Calculated results with some random noise added

{"compound": "diamond cubic Si", "system": "Bi_Si-In_Si pair", "method": "approximate HSE06", "binding energy at E_F = the conduction band's bottom [eV]": -0.06}
{"compound": "m-HfO2", "system": "W substituting for Hf with a vacancy left by a missing O atom as its nearest neighbour", "method": "approximate HSE06", "binding energy with pair and constituents neutral [eV]": 0.58}
{"compound": "zinc-blende CdTe", "space_group": "F-43m", "system": "nearest-neighbor pair of a Te vacancy and an As_Te substitution", "method": "approximate HSE06", "remark": "the host may rearrange around As_Te(+1)", "complex binding energy with E_F at the valence band's top [eV]": 0.24}
{"compound": "GaP", "space_group": "F-43m", "system": "H migration by the interstitial mechanism, zinc-blende, charge -1", "method": "approximate HSE06", "migration enthalpy (in all three dimensions) [eV]": 0.42}
{"compound": "HfZrO4", "space_group": "Pc", "system": "F on O's site next to Y on Hf's site, an ordered alloy", "method": "approximate HSE06", "association energy for F_O(+1) + Y_Hf(0) → F_O–Y_Hf(+1) [eV]": 0.26}
{"compound": "α-GaN", "system": "extra N atom between lattice sites as a nearest neighbour of the N_i defect", "method": "approximate HSE06", "binding energy for N_i(0) + N_i(0) → N_i–N_i(0) [eV]": 1.6}
{"compound": "4H-SiC", "space_group": "P63mc", "system": "single F atom replacing C adjacent to one As atom in place of a host Si atom", "method": "approximate HSE06", "transition level below conduction band (+1/0) [eV]": 1.13}
{"compound": "sinoite (Si2N2O)", "system": "B_Si-P_Si complex", "method": "approximate HSE06", "Fermi-level-dependent binding energy at the valence band's top [eV]": -0.15}